At the ML-r²SCAN+rVV10 level, amorphous B$_{0.93}$Ge$_{0.07}$O$_{1.12}$N$_{0.28}$ (remark: a learned potential made the glass) shows an E of 50.1 GPa.